Estimates for ideal, clean interfaces

Task: estimate the ML-r2SCAN+rVV10 result for Fm-3m NbN(100) on P3121 IrGe4(10-11).
Answer: work of separation 1.81 J/m²

Q: What does ML-r2SCAN+rVV10 give for trigonal GeO2(10-11) with a BaF2(110) overlayer?
A: The work of separation is 0.83 J/m².

Q: What does ML-r2SCAN+rVV10 give for Pm-3m SrMnO3(110) on Cmcm Gd3NbO7(100)?
A: The work of separation is 1.94 J/m².

Task: estimate the ML-r2SCAN+rVV10 result for Au(111) with an Ag(110) overlayer.
Answer: work of separation 2.14 J/m²